Please note that all values here are machine-learned estimates of the indicated method's results, not actual calculations or measurements. Some random noise has been added.

In the ML-estimated HSE06 description of a complex of one Ta atom in place of a host Ge atom and substitutional Li at nearest-neighbour separation in Ge (Fd-3m), the binding energy (cost of moving the two defects far apart, all species neutral) is 2.87 eV.
Checked the ML-estimated r2SCAN dopant segregation energy for Sn on Ge(111) with a single B interstitial at the interface (remark: an idealized interface) and got -2.1 eV.
Within ML-estimated HSE06, the pair dissociation energy (energy needed to split the neutral pair into isolated neutral defects) for the H_Ge substitutional defect and one Na atom in place of a host Si atom in adjacent positions in the SiGe lattice comes to about 2.70 eV.
With ML-estimated HSE06, the binding energy (neutral pair relative to its separate neutral parts, positive if bound) for the nearest-neighbour configuration of one Sb atom in place of a host S atom and Hf at an interstitial site in zinc-blende ZnS is 3.3 eV.
In the case of the vanadium-on-Ge substitution and a single Na atom replacing Si side by side in SiGe, ordered as zinc blende (the real alloy is random), the neutral-state binding energy from ML-estimated HSE06 is 2.7 eV.
For In at a site normally held by Si in the interfacial region of TaGe2 (CrSi2 type)/Si(001) (remark: an idealized interface), the interfacial segregation energy (energy at the preferred interface site, taking the semiconductor interior as zero) at the ML-estimated r2SCAN level of theory is -1.3 eV.
For a defect pair in SiGe with the Au_i defect next to one Fe atom in place of a host Si atom, the binding energy (drop in energy from two distant neutral defects to one neutral pair) expected from ML-estimated HSE06 is 2.37 eV.
The value we adopt for the ML-estimated r2SCAN+rVV10 relaxed work of separation of Pb(001) in contact with N-ended antiperovskite-type Ti3AlN(001) across an interface containing 12.6 B atoms per square nanometre (remark: this method has passed no lab check, and failed one on pairs that react) is 1.5 J/m2.
ML-estimated r2SCAN | an overlayer of Ir(001) on rock salt-type TiN(001) with Ti at a dose of 5.0e14 cm^-2 at the buried interface (remark: not checked against measurements) | relaxed separation work (lower of the values for leaving the impurity on the film or on the substrate) | 1.9 J/m²
We report the ML-estimated HSE06 binding energy (cost of moving the two defects far apart, all species neutral) for a complex of C at an interstitial site and an interstitial Nb atom at nearest-neighbour separation in germanium as 2.1 eV.
Density functional theory with ML-estimated r2SCAN puts the dopant segregation energy for the Sn/Si(111) interface with one Be atom in place of a host Si atom (remark: an idealized interface) at -1.01 eV.
The entry for interstitial Ag attached to the dopant-decorated vacancy GaV in silicon records the ML-estimated HSE06 interstitial detachment energy (cost of moving the added interstitial far from the cluster, all species neutral) as 4.0 eV.
[ML-estimated HSE06] The pair stabilization energy (energy saved by combining two neutral defects into a neutral complex) for the first-neighbour pair formed by the Be_Si substitutional defect and the W-on-Si substitution in 4H-SiC is about 1.85 eV.
